# Estimates from a network trained on simulations for possibly hypothetical materials (not calculations)

Within ML-r2SCAN shifted to the HSE06 gap, Li2Ag2TiS4 [I-42m] is found to have a n∞ of 2.31. Within ML-DFT-r2SCAN, La₄InPt₃ [Pmm2] is found to have a density of states at the Fermi energy of 0.74 per eV per atom. Mg₈B₅N₁₀I [Imma] (at T = 300 K) was studied in ML-DFT-r2SCAN, where its lattice thermal conductivity along the c axis equals 6.6 W m⁻¹ K⁻¹. Within ML-r2SCAN shifted to the HSE06 gap, Rb₇BaLu₂B₁₅O₃₀ [R32] is found to have a n∞ of 1.543. Sc₃Al₈In₉Co₂₈ [P6̄m2] was studied in ML-DFT-r2SCAN, where its ρλ equals 21.5 ×10⁻¹⁶ Ω m². the Mn₂NdBiO₆ (100) surface [P2₁/c] (from the bulk band edges) was studied in ML-DFT-r2SCAN (remark: 4f levels left out), where its electron affinity χ equals 3.59 eV. Within ML-DFT-r2SCAN, Mg₃₅Se [P3m1] is found to have a wavelength of the reflectance dip of 577 nm. Within ML-r2SCAN+U and HSE06, InY2F6 [Amm2] is found to have a maximum shear piezoelectric coefficient d of 19.7 pC/N.